Values estimated by a neural network for known or invented materials (not simulated directly):

1. MgGaF$_5$ (C222$_1$, #20), Sn-on-Ga substitution (SnGa): ML-DFT-HSE06 (remark: further charges may be stable) (-/0) defect level above the top of the valence band 6.42 eV
2. La$_2$Zr$_2$O$_7$ (lanthanum zirconium oxide) (C2/m, #12), C-on-O substitution (CO): ML-DFT-HSE06 (remark: further charges may be stable) (-/0) defect level above the top of the valence band 3.35 eV
3. Na$_4$CdP$_2$ (P2$_1$/m, #11), Na vacancy (VNa): ML-DFT-HSE06 (remark: further charges may be stable) (-/0) defect level above the top of the valence band 0.15 eV
4. CsTl$_2$NbS$_4$ (I$\bar{4}$2m, #121), Li-on-Nb substitution (LiNb): ML-r2SCAN with HSE06 band edges (remark: further charges may be stable) (-/0) defect level above the top of the valence band 0.94 eV
5. Ba$_2$Ti$_4$O$_9$F$_2$ (C2/m, #12), Mn-on-Ti substitution (MnTi): ML-DFT-HSE06 (remark: further charges may be stable) (-/0) defect level above the top of the valence band 2.31 eV
6. BAs (P63mc), Zn on B's site: ML-r2SCAN with HSE06 band edges (remark: further charges may be stable) (-/0) defect level above the top of the valence band 0.05 eV
7. AlAsO4 (P3121), F on O's site: ML-DFT-HSE06 (remark: further charges may be stable) (-/0) defect level above the top of the valence band 3.82 eV
8. In4Ga2S9 (P21/c), P on S's site: ML-DFT-HSE06 (remark: further charges may be stable) (-/0) defect level above the top of the valence band 0.78 eV
9. CuScO$_2$ (copper scandium oxide) (R$\bar{3}$m, #166), La-on-Cu substitution (LaCu): ML-DFT-HSE06 (remark: further charges may be stable) (-/0) defect level above the top of the valence band 3.04 eV
10. MgGeN$_2$ (magnesium germanium nitride) (I$\bar{4}$2d, #122), C-on-N substitution (CN): ML-r2SCAN with HSE06 band edges (remark: further charges may be stable) (-/0) defect level above the top of the valence band 2.06 eV
11. Rb$_7$NaSn$_7$PbF$_{24}$ (Cm, #8), Sn-on-F antisite (SnF): ML-r2SCAN with HSE06 band edges (remark: further charges may be stable) (-/0) defect level above the top of the valence band 2.07 eV
12. MgTa$_2$Ir$_3$Sb$_3$ (Cc, #9), Sn-on-Sb substitution (SnSb): ML-r2SCAN with HSE06 band edges (remark: further charges may be stable) (-/0) defect level above the top of the valence band 0.03 eV
13. AgBTeS (Cc, #9), Te-on-B antisite (TeB): ML-DFT-HSE06 (remark: further charges may be stable) (-/0) defect level above the top of the valence band 0.90 eV
14. Ge$_3$O$_4$ (P4$_2$/mbc, #135), N-on-O substitution (NO): ML-DD-RSH-CAM (remark: further charges may be stable) (-/0) defect level above the top of the valence band 1.12 eV
15. CdAlAsSe (R3m, #160), C-on-As substitution (CAs): ML-DFT-HSE06 (remark: further charges may be stable) (-/0) defect level above the top of the valence band 0.05 eV
16. N (elemental nitrogen) (Fd$\bar{3}$m, #227), vacancy (VN): ML-DD-RSH-CAM (remark: further charges may be stable) (-/0) defect level above the top of the valence band 5.52 eV